Estimates, from a fitted model

By comparison, the ML-estimated average atomic volume of CuV32B8F16 is 10.94 Å³.
Keep in mind that the ML-estimated atomic volume of As₀.₀₄P₀.₉₆ is 21.2 Å³ per atom.
The ML-estimated volume per atom of Sb₄S₉Br₈ is of order 30 Å³.
The ML-estimated volume per atom associated with BBa₃S₆SbSn₄ is 27.6 Å³.